Machine-learning estimates, not calculations

According to ML-predicted r2SCAN+rVV10, Na(110)/LiYF4(101) (remark: this method failed a lab check: a work of adhesion's change between two substrates) has a W_sep of 0.43 J/m2.

At the ML-predicted r2SCAN+rVV10 level, tetragonal Mn2Au(001)/tetragonal Ta5Ge3(110) shows a W_sep of 3.72 J/m2.

According to ML-predicted r2SCAN+rVV10, tetragonal In(001)/monoclinic TaS3(10-2) has a W_sep of 0.42 J/m2.

At the ML-predicted r2SCAN+rVV10 level, orthorhombic V3B4(001)/cubic CsAu(110) (remark: this method failed a lab check: work of separation) shows a W_sep of 1.34 J/m2.

According to ML-predicted r2SCAN+rVV10, trigonal ZrTe2(0001)/hexagonal Mo2GaC(0001) has a W_sep of 1.85 J/m2.

At the ML-predicted r2SCAN+rVV10 level, P4/mmm CoPt(100) on Fm-3m Pt(111) shows a W_sep of 4.27 J/m2.

At the ML-predicted r2SCAN+rVV10 level, rhombohedral PtCoO2(0001)/cubic ZrMo2(111) shows a W_sep of 7.07 J/m2.

According to ML-predicted r2SCAN+rVV10, Pm-3m ScPd3(111) on P-3m1 ZrS2(0001) (remark: this method failed a lab check: work of separation) has a W_sep of 1.37 J/m2.